Surrogate-model predictions

wurtzite gallium nitride [P63mc], As dopant on a N site next to a Cr interstitial defect
functional: ML-estimated HSE
remark: shallow levels aren't counted
(0/+) defect level below the bottom of the conduction band: 0.47 eV

magnesium oxide [Fm-3m], Be dopant on a Mg site next to a N interstitial defect
functional: ML-estimated HSE
remark: shallow levels aren't counted
(+/2+) defect level below the bottom of the conduction band: 5.16 eV

monoclinic hafnium oxide [P21/c], C dopant on an O site next to a W dopant on a Hf site
functional: estimated HSE
remark: shallow levels aren't counted
(2-/-) defect level below the bottom of the conduction band: 0.92 eV

h-boron nitride, Zn dopant on a B site next to a Zn dopant on a B site
functional: ML-HSE
remark: shallow levels aren't counted
(-/0) defect level below the bottom of the conduction band: 3.89 eV

zinc-blende aluminum arsenide, Hf dopant on an Al site next to a missing As atom
functional: ML-predicted HSE
remark: shallow levels aren't counted
(0/+) defect level below the bottom of the conduction band: 1.28 eV

monoclinic ZrO2 [P21/c], Cl on O's site next to Ga on O's site
functional: ML-HSE
remark: shallow levels aren't counted
(0/+) defect level below the bottom of the conduction band: 2.18 eV

sinoite (disilicon dinitride oxide), Cl dopant on a N site next to a Zn dopant on a Si site
functional: ML-HSE
remark: shallow levels aren't counted
(2-/0) defect level below the bottom of the conduction band: 1.72 eV

germanium-I, substitutional Al dopant next to a substitutional Cl dopant
functional: ML-HSE
remark: shallow levels aren't counted
(0/+) defect level below the bottom of the conduction band: 0.33 eV

CuAu-type InGaAs2, Al dopant on an In site next to a Nb dopant on a Ga site, ordered arrangement of the alloy atoms
functional: surrogate HSE
remark: shallow levels aren't counted
(0/2+) defect level below the bottom of the conduction band: 0.31 eV

rutile tin dioxide [P42/mnm], Sr dopant on a Sn site next to a Ta dopant on a Sn site
functional: ML-HSE
remark: shallow levels aren't counted
(-/0) defect level below the bottom of the conduction band: 1.97 eV

monoclinic gallium oxide, Hf dopant on a Ga site next to an I dopant on an O site
functional: surrogate HSE
remark: shallow levels aren't counted
(3+/4+) defect level below the bottom of the conduction band: 3.86 eV

diamond cubic Si [Fd-3m], Pd on Si's site next to S on Si's site
functional: ML-predicted HSE
remark: shallow levels aren't counted
(+/2+) defect level below the bottom of the conduction band: 0.9 eV

ZB gallium arsenide, La dopant on a Ga site next to a missing As atom
functional: ML-HSE
remark: shallow levels aren't counted
(-/+) defect level below the bottom of the conduction band: 0.58 eV

tetragonal SrTiO3 [I4/mcm], C on O's site next to Nb on Sr's site
functional: estimated HSE
remark: shallow levels aren't counted
(+/2+) defect level below the bottom of the conduction band: 0.75 eV

wurtzite BeO [P63mc], Ga on Be's site next to interstitial H
functional: surrogate HSE
remark: shallow levels aren't counted
(0/2+) defect level below the bottom of the conduction band: 5.49 eV

2H-tungsten diselenide, Cd dopant on a W site next to a Nb dopant on a W site
functional: estimated HSE
remark: shallow levels aren't counted
(2-/-) defect level below the bottom of the conduction band: 0.62 eV

4H-silicon carbide, Al dopant on a Si site next to a Lu dopant on a C site
functional: ML-predicted HSE
remark: shallow levels aren't counted
(0/+) defect level below the bottom of the conduction band: 1.8 eV

zircon (ZrSiO4), Fe dopant on a Si site next to a Te dopant on an O site
functional: estimated HSE
remark: shallow levels aren't counted
(2-/-) defect level below the bottom of the conduction band: 1.62 eV

bixbyite indium oxide, Mn dopant on an In site next to a Ti dopant on an In site
functional: ML-HSE
remark: shallow levels aren't counted
(2+/3+) defect level below the bottom of the conduction band: 2.34 eV

alpha-quartz GeO2 [P3121], As on Ge's site next to W on Ge's site
functional: ML-estimated HSE
remark: shallow levels aren't counted
(2+/3+) defect level below the bottom of the conduction band: 3.4 eV

alpha-Al2O3 [R-3c], Mo on Al's site next to Zr on Al's site
functional: surrogate HSE
remark: shallow levels aren't counted
(2+/3+) defect level below the bottom of the conduction band: 5.97 eV

cubic Sc2O3 [Ia-3], O on Sc's site next to a vacancy of O
functional: ML-HSE
remark: shallow levels aren't counted
(4-/3-) defect level below the bottom of the conduction band: 0.34 eV

C [Fd-3m], Bi on C's site next to O on C's site
functional: ML-predicted HSE
remark: shallow levels aren't counted
(0/+) defect level below the bottom of the conduction band: 2.73 eV

cuprite cuprous oxide, Ca dopant on a Cu site next to a Cr interstitial defect
functional: ML-estimated HSE
remark: shallow levels aren't counted
(+/2+) defect level below the bottom of the conduction band: 1.3 eV

rutile titanium dioxide, F dopant on an O site next to a Zn dopant on a Ti site
functional: surrogate HSE
remark: shallow levels aren't counted
(-/+) defect level below the bottom of the conduction band: 2.78 eV

cubic boron arsenide [F-43m], K dopant on a B site next to a Sr dopant on a B site
functional: ML-HSE
remark: shallow levels aren't counted
(-/0) defect level below the bottom of the conduction band: 0.92 eV